Neural-network predictions for real and hypothetical materials (not calculations)

Calculations on Au(111) on MgF2(100) (rutile structure) with ML-r2SCAN+rVV10 with HSE06 band edges yield an electron barrier height of 3.25 eV.
With ML-r2SCAN+rVV10 with HSE06 band edges, we obtain for titanium disilicide (021) [Cmcm] on indium fluoride (01$\bar{1}$2) (remark: this method failed a lab check) an electron barrier height of 0.60 eV.
Calculations on iridium(111) in contact with magnesium tungstate ($\bar{1}$11) (wolframite structure) with ML-r2SCAN+rVV10 (remark: this method failed a lab check) yield an ideal work of separation (W$_{sep}$) of 1.00 J/m².
With ML-r2SCAN+rVV10, we obtain for the (212) face of orthorhombic barium magnesium sulfide (BaMgS$_2$) (Pnma, No. 62) an ionization potential of 4.89 eV.
Calculations on Pb on Se's site in HgZn3Se4 (Pmn21) with an ML model of the study of a defect (r2SCAN+rVV10, against HSE06's band edges) (remark: further charges may be stable) yield an E$_f$(defect) at E$_F$ = (E$_V$ + E$_C$)/2 for the most favorable chemical potentials of 2.89 eV.
Calculations on a film of TiRu(111) on calcium fluoride (111) with ML-r2SCAN+rVV10 (remark: this method failed a lab check) yield a separation work of 0.91 J/m².
With an ML model of the study of adsorption in HSE06 (starting from r2SCAN's structures), we obtain for the (0001) face of trigonal Pd-Bi-Ir compound Pd$_2$Bi$_3$Ir (P$\bar{3}$m1, No. 164) a nitrogen adsorption energy calculated with the HSE06 hybrid functional of 1.88 eV.
With ML-r2SCAN with HSE06 band edges, we obtain for Br on O's site in ZrOS (P213) (in the growth that favours it most) (remark: further charges may be stable) a midgap formation energy of 1.99 eV.